Machine-learning estimates for materials that may not exist (not calculations):

formula  method  remark  EWF [eV]
crystalline TiN gate on amorphous HfO2  ML-DFT-r2SCAN  a learned potential made the glass; this method failed a lab check  3.7
CrHf gate on amorphous Al2O3, with 4.5 O/nm² at the interface  ML-DFT-r2SCAN  a learned potential made the glass; this method failed a lab check  3.6
crystalline AlN on amorphous ZrO2  ML-DFT-r2SCAN  a learned potential made the glass; this method failed a lab check  3.7
crystalline Hf3La gate on amorphous Al2O3  ML-DFT-r2SCAN  a learned potential made the glass; this method failed a lab check  3.4